ML estimates for possibly hypothetical materials.

Calculations on Sr3Nb2O8 (space group R-3) with ML-r2SCAN+rVV10 yield a conduction-band effective mass of 1.33 m_e. Calculations on La2Zn4ThO4S5 (space group P-4m2) with ML-r²SCAN yield a conduction-band effective mass of 0.51 m_e. With ML-r2SCAN+U, we obtain for F6K2Ni (space group Fm-3m, No. 225) a conduction-band effective mass of 3.5 m_e. With ML-r2SCAN+rVV10, we obtain for BrGeHO (space group P4/n, No. 85) a conduction-band effective mass of 0.73 m_e.